Task: estimate the ML-r2SCAN shifted to the HSE06 gap result for monoclinic Ba3BeO5 (#11).
Answer: refractive index at long wavelengths 1.85

Task: estimate the ML-r²SCAN result for cubic GaNbRuZn (#216) (T/K = 300).
Answer: frequency below which heat is carried (50%) 82.1 cm-1

Q: What does ML-r2SCAN+U shifted to the HSE06 gap give for triclinic BaHf2Na6O20Ti6 (#1)?
A: The birefringence at 589 nm is 0.059.

Task: estimate the ML-r²SCAN result for orthorhombic F4H4LiNSr (#33).
Answer: birefringence 0.007

Q: What does ML-r2SCAN+rVV10 give for In4SbTe2 (C2/m)?
A: The interband ε2 (0.5 eV) is 22.4.

Task: estimate the ML-r2SCAN+rVV10 with HSE06 band edges result for Dy at the Ge position in GeSe₂ (#14) (optimal growth conditions for forming the defect) (remark: further charges may be stable).
Answer: formation energy with Fermi level at valence band top (charge +1) 1.45 eV

Task: estimate the ML-r2SCAN + SOC result for monoclinic CuO8P2Ra (#12).
Answer: valence spin splitting 0.00 meV

Q: What does ML-r2SCAN+rVV10 give for a (100)-oriented surface of cubic Cu4Te4Zr (#215)?
A: The predicted gap at face is 1.22 eV.